compound, theory, result
rhombohedral BaTiF6 (10-10)/tetragonal SnO (001), ML-r²SCAN+rVV10 with HSE06 band edges, valence band offset ΔEv (positive if lower in SnO) -6.06 eV
4H SiC(10-10) on I-42d ZnGeP2(110), ML-r²SCAN+rVV10 with HSE06 band edges, valence band offset ΔEv (positive if lower in ZnGeP2) -0.88 eV
"chalcopyrite CaGeN2 (001)/rhombohedral CuInO2 (01-12), fit 2", ML-r²SCAN+rVV10 with HSE06 band edges, valence band offset ΔEv (positive if lower in CuInO2) -0.24 eV
perovskite CaSnO3 (100)/monoclinic Al2O3 (100), ML-r²SCAN+rVV10 with HSE06 band edges, valence band offset ΔEv (positive if lower in Al2O3) -0.61 eV